Machine-learning estimates, not calculations

surrogate r²SCAN+rVV10 run on film of Tl (0001) on SiO2 (111) (α-cristobalite type) (remark: this method failed a lab check: a work of adhesion's change between two substrates) finished: ideal work of separation (W_sep) = 0.42 J/m²